# Output of a DFT surrogate for materials that may not exist

Q: What does ML-r2SCAN+rVV10 give for Pna21 ZnGeN2(010) on Fm-3m MgS(100) (remark: this method failed a lab check)?
A: The interface separation energy is 1.60 J m-2.

Task: estimate the ML-r2SCAN with HSE06 band edges result for CdS (10-10) contacted by AuCu3 (remark: this method failed a lab check).
Answer: n-SBH 0.38 eV

Task: estimate the ML-r2SCAN result for hexagonal Sm2Mn3Cu9P7 [P-6].
Answer: E_f -0.58 eV atom⁻¹

Task: estimate the ML-r2SCAN result for triclinic Rb2NaEuF6 [P-1].
Answer: E_f -3.40 eV atom⁻¹

Q: What does ML-r2SCAN with HSE06's shift give for a-Ge17As27Se56 (remark: a learned potential made the glass; this method failed a lab check)?
A: The predicted E_g (Tauc) is 1.56 eV.

Q: What does ML-r2SCAN+rVV10 with HSE06 band edges give for P63/mmc Ti2GaN(10-10) on R-3m Sr3V2O8(01-15) (remark: this method failed a lab check)?
A: The n-SBH is 0.61 eV.

Q: What does ML-r2SCAN+rVV10 give for the (1 0 0) facet of orthorhombic SmTaB4 [Pbam]?
A: The surface energy per unit area is 2.89 J m-2.

Task: estimate the ML-r2SCAN with HSE06 band edges result for AlGaN2 (000-1) contacted by ScPt3 (remark: this method failed a lab check).
Answer: n-SBH 1.76 eV

Task: estimate the ML model of the study of adsorption in HSE06+D4 (starting from r2SCAN's structures) result for the (1 0 -1) facet of monoclinic Tm2GeO5 [C2/c].
Answer: adsorption energy E_ads of OH calculated using HSE06 with the D4 dispersion correction 1.76 eV

Q: What does ML-r2SCAN give for triclinic Nd28C2O41 [P-1]?
A: The hole mass is 16.2 m₀.

Q: What does ML-r2SCAN give for monoclinic PdAu3Zn6 [C2/m]?
A: The E_f is -0.26 eV atom⁻¹.

Task: estimate the ML model of a dielectric-dependent hybrid+SOC result for the PbTiO3/KSb0.5Nb0.5O3 heterojunction (substrate: NdGaO3(001)) (remark: this method failed a lab check).
Answer: CBO (KNb0.5Sb0.5O3 relative to PbTiO3) 0.97 eV

Task: estimate the ML-r2SCAN+rVV10 result for rhombohedral BiSc3S6 [R3] (temperature: 300).
Answer: κ_L (avg., isotopically pure, 300 K, r2SCAN-BTE) 2.62 W/(m·K)

Task: estimate the ML-r2SCAN result for trigonal Ca4Zn3Ga5 [P-31m].
Answer: shear modulus 37.8 GPa

Task: estimate the ML-r2SCAN+rVV10 result for Ca(N2H4)2(SiH4)2 [P42/m].
Answer: predicted E_gap 4.52 eV

Q: What does ML-r2SCAN+rVV10 with HSE06 band edges give for Ni (001) on an Al2SiO5 (101) substrate?
A: The n-SBH is 2.90 eV.

Q: What does ML-r2SCAN+rVV10 give for monoclinic BaSr7In7Cu7S22 [C2/c]?
A: The hole mass is 2.80 m₀.

Task: estimate the ML-r2SCAN result for triclinic Cu4Sr2V6O21 [P1].
Answer: effective mass of electrons 19.4 m₀

Q: What does ML-r2SCAN give for an amorphous SiO2/HfO2 stack with an oxide layer whose cations are 50% aluminum and 50% bismuth (remark: a learned potential made the glass; this method failed a lab check; the HfO2 is largely crystalline)?
A: The threshold voltage shift is -0.355 V.

Q: What does ML-DD-r2SCANH with spin-orbit coupling give for tetragonal niobium(V) oxynitride (NbON) [I4_1md]?
A: The predicted E_gap is 2.25 eV.

Task: estimate the ML-HSE06 result for hexagonal BaAs [P-62m].
Answer: high-frequency dielectric constant 7.05

Q: What does ML-r2SCAN+rVV10 give for a-P17Se83 (remark: a learned potential made the glass)?
A: The tensile modulus is 13.0 GPa.

Q: What does ML-r2SCAN with HSE06's shift give for a-Ge17Te46Se37 (remark: a learned potential made the glass; this method failed a lab check)?
A: The predicted E_g (Tauc) is 0.92 eV.

Q: What does ML-HSE06 give for the F_i defect in rhombohedral SiS2F12 [R-3] (remark: further charges may be stable)?
A: The (1+/0) level relative to the valence band maximum is 1.42 eV.

Q: What does ML-r2SCAN give for CaRh2B2N [I4/mmm]?
A: The E_f is -0.87 eV atom⁻¹.

Task: estimate the ML-r2SCAN on a learned potential's paths result for niobium vacancy migration in cubic WNb [Fd-3m] (path: the easiest).
Answer: activation barrier for hopping 1.17 eV

Task: estimate the ML-r2SCAN+rVV10 with HSE06 band edges result for the Pt (100)/ML BiOI contact (remark: this method failed a lab check).
Answer: n-SBH -0.25 eV

Q: What does ML-HSE06 give for the (102) surface of La2ZnNiS5 [P4/ncc] (from the bulk band edges)?
A: The ionisation energy is 5.95 eV.

Task: estimate the ML-r2SCAN+rVV10 result for a-B25O75 (3.274 g/cc) (remark: a learned potential made the glass).
Answer: formation energy per atom -0.79 eV atom⁻¹

Task: estimate the ML-r2SCAN+rVV10 with HSE06 band edges result for Tl (0001) on a CaWO4 (001) substrate.
Answer: n-SBH 0.81 eV

Task: estimate the ML-r2SCAN+rVV10 result for amorphous Si59Ge27Ta14 oxide (remark: a learned potential made the glass).
Answer: density (d) 3.34 g cm⁻³

Task: estimate the ML-r2SCAN+rVV10 result for monolayer ZrS3 on W(110).
Answer: work of separation without relaxation 4.91 J m-2